ML estimates (not simulated directly).

Ni(111) on LaB6(111) (calcium hexaboride structure) / ML-r2SCAN+rVV10 (remark: this method failed a lab check) / separation work: 2.85 J m-2
La4Bi5 (C2/m, No. 12), neutral Bi vacancy, Bi-rich conditions / ML-r2SCAN / defect formation enthalpy ΔHf: 1.04 eV
Ce2Co2Sn(100) surface (I-4, No. 82) / ML-r2SCAN / work function Φ: 3.03 eV
amorphous Ta60Ti31Ba9 oxide / ML-r2SCAN+rVV10 (remark: a learned potential made the glass) / formation energy per atom (E_form): -3.15 eV/atom
Cs2B12Cl12 (R-3, No. 148) / ML-r2SCAN+rVV10 / isotropic average of the lattice thermal conductivity tensor at 300 K without isotopic disorder (phonon Boltzmann equation, r2SCAN meta-GGA): 0.42 W/m·K
CsLiSiTe3 (C222_1, No. 20), T/K = 300 / ML-r2SCAN+rVV10 / κ_lat without phonon-isotope scattering: 0.46 W/m·K
AgTiNbO5 (R-3m) / ML-r2SCAN (remark: without LO-TO splitting) / top zone-centre optical mode: 911 1/cm
Cr(110)/BaO-terminated cubic perovskite-type BaTiO3(001) / ML-r2SCAN+rVV10 with HSE06 band edges / electron injection barrier: 0.37 eV
BaSrSb4S10 (P-1, No. 2) / ML-r2SCAN / effective mass of holes: 1.77 m₀
monolayer MoSe2 on Cu(111) / ML-r2SCAN+rVV10 with HSE06 band edges (remark: this method failed a lab check) / electron injection barrier: 0.60 eV
F-43m InP(110) on C2/c Ta2O5(110), fit 2 / ML-r2SCAN+rVV10 (remark: this method failed a lab check) / ideal work of separation (W_sep): 0.63 J m-2
Hf3V3CoAl2 (P6_3mc, No. 186) / ML-r2SCAN / bare plasma frequency ωpl: 1.50 eV
Ca2Ge (P-62m, No. 189) / ML-r2SCAN-L / formation enthalpy: -0.66 eV/atom
(NH3OH)2SiF6·2H2O(301) surface (C2/c, No. 15) / ML-r2SCAN+rVV10 / γ_surf: 0.28 J m-2
VB on Si(001) / ML-r2SCAN with HSE06 band edges (remark: this method failed a lab check) / electron injection barrier: 0.51 eV
SrCaPdRhN2 (Cmmm, No. 65) / ML-r2SCAN / formation enthalpy: -0.64 eV/atom